Calculated results with some random noise added

formula & symmetry & case & method & remark & result \\
\hline
bixbyite Y2O3 & - & C_{i} migration, q = +4 & approximate r2SCAN & - & barrier to long-range migration in three dimensions 2.04 eV \\
fluorite-type CaF2 & - & Al_{i} migration, q = +3 & approximate r2SCAN & 2 of the search's elastic bands or relaxations gave no result, which could hide a lower path & barrier to long-range migration in three dimensions 1.72 eV \\
zinc-blende GaAs & - & Al_{i} migration, q = +3 & approximate HSE06 & - & barrier to long-range migration in three dimensions 0.63 eV \\
MoS2 & P63/mmc & Br migration by the interstitial mechanism, bulk 2H, charge -1 & approximate HSE06 & r2SCAN's barrier changed by -0.31 eV from the smaller supercell to the larger, so it may not be converged in the cell's size & E_mig within the (0 0 1) plane 1.11 eV \\
hexagonal BN & - & Zr_{i} migration, q = +2, unpaired electrons: 2 & approximate r2SCAN & - & E_mig within the (0 0 1) plane 1.16 eV \\
ordered crystalline InGaZnO4 & - & Ag_{i} migration, q = +1 & approximate r2SCAN & - & migration barrier along [0 1 0] 0.3 eV \\
bcc W & - & Ag–vacancy pair moving on the W sublattice & approximate r2SCAN & - & barrier to long-range migration in three dimensions 1.85 eV \\
GaN & P63mc & Cl migration by the interstitial mechanism, wurtzite, charge +1 & approximate r2SCAN & - & barrier to long-range migration in three dimensions 1.72 eV \\
zinc-blende InP & - & He_{i} migration, q = 0 & approximate r2SCAN & - & barrier to long-range migration in three dimensions 0.73 eV \\
rhombohedral LaAlO3 & - & Ni_{i} migration, q = +1, unpaired electrons: 1 & approximate HSE06 & - & barrier to long-range migration in three dimensions 1.49 eV \\
SnO & P4/nmm & Ta migration by the interstitial mechanism, tetragonal, charge +3 & approximate r2SCAN & r2SCAN's barrier changed by +0.70 eV from the smaller supercell to the larger, so it may not be converged in the cell's size & E_mig within the (0 0 1) plane 1.71 eV \\
garnet Y3Al5O12 & - & C–vacancy pair moving on the O sublattice, q = 0 & approximate HSE06 & - & barrier to long-range migration in three dimensions 3.64 eV \\
hcp Ti & - & Co–vacancy pair moving on the Ti sublattice & approximate r2SCAN & The search reached its limit of time before it had tried every likely hop, so a lower path is likelier than usual & barrier to long-range migration in three dimensions 0.91 eV \\
fcc Rh & - & Au–vacancy pair moving on the Rh sublattice & approximate r2SCAN & - & barrier to long-range migration in three dimensions 1.52 eV \\
4H-SiC & - & S–vacancy pair moving on the Si sublattice, q = +1, unpaired electrons: 1 & approximate r2SCAN & - & E_mig within the (0 0 1) plane 5.39 eV \\
polar orthorhombic HfO2 & - & C–vacancy pair moving on the O sublattice, q = 0 & approximate HSE06 & - & migration barrier along [0 0 1] 1.61 eV \\
tetragonal ZrO2 & - & F–vacancy pair moving on the O sublattice, q = +1 & approximate r2SCAN & At the highest saddle the closed shell isn't the lowest electronic state & E_mig within the (0 0 1) plane 1.52 eV \\
CdTe & F-43m & O migration by the interstitial mechanism, zinc-blende, charge 0 & approximate HSE06 & - & barrier to long-range migration in three dimensions 0.87 eV \\
zinc-blende ZnSe & - & In_{i} migration, q = +3 & approximate HSE06 & - & barrier to long-range migration in three dimensions 1.94 eV \\
TiN & Fm-3m & Cu migration by the vacancy mechanism, rock-salt, on Ti's site, paired with a vacancy of Ti & approximate r2SCAN & - & barrier to long-range migration in three dimensions 3.18 eV \\
TiO2 & P42/mnm & Fe migration by the interstitial mechanism, rutile, charge +3, unpaired electrons: 3 & approximate r2SCAN & The test that the top is a first-order saddle didn't settle; If the spin changes on the way, to 5 unpaired electrons, the barrier in r2SCAN could be as low as 0.20 eV; In HSE06 the form with 5 unpaired electrons is 0.30 eV lower, and its own barrier is 0.24 eV & migration barrier along [0 0 1] 0.78 eV \\
TaN & P-6m2 & Cu migration by the vacancy mechanism, WC-type, on Ta's site, paired with a vacancy of Ta & approximate r2SCAN & 2 of the search's elastic bands or relaxations gave no result, which could hide a lower path & E_mig within the (0 0 1) plane 2.97 eV \\
ZnTe & F-43m & Ca migration by the vacancy mechanism, zinc-blende, on Zn's site, paired with a vacancy of Zn, charge -2 & approximate r2SCAN & - & barrier to long-range migration in three dimensions 1.52 eV \\